Properties predicted by machine learning for materials that may not exist

We ran ML-r2SCAN+U on ZnCoGaF6 in P-31c and found that its mean electron effective mass is 0.55 m_e.
When CaZnNiO4 in Pnn2 is calculated with ML-r²SCAN, the mean electron effective mass is 1.45 m_e.
When Fr2RbCoF6 in Immm is calculated with ML-r2SCAN+U, the mean electron effective mass is 43 m_e.
We ran ML-HSE06 with spin-orbit coupling where it matters, over all directions on BaBe3O4 in P-62c and found that its mean electron effective mass is 0.58 m_e.
We ran ML-r2SCAN+rVV10 on Tl2HgGe2Cl6 in I4/mmm and found that its mean electron effective mass is 0.33 m_e.
When C4H10Cl4NbS2 in P2_1 is calculated with ML-r2SCAN+rVV10, the mean electron effective mass is 20.9 m_e.
When CaYNbVO6 in Pc is calculated with ML-r2SCAN+U, the mean electron effective mass is 4.1 m_e.
When RaCd2O3 in Pmmn is calculated with ML-HSE06 with spin-orbit coupling where it matters, over all directions, the mean electron effective mass is 0.240 m_e.